Surrogate-model predictions for materials that may not exist (not first-principles results):

[ML-DFT-r2SCAN] LaGaN2 (P2_1/c, #14): ZPE = 58 meV per atom
[ML-DFT-r2SCAN] Zn4CoPd (Fm-3m, #225): ZPE = 28 meV per atom
[ML-DFT-r2SCAN] Cs3SrCa2N9O18 (P-1): ZPE = 84 meV per atom
[ML-DFT-r2SCAN] HfSnSe (P4/nmm, #129): ZPE = 24 meV per atom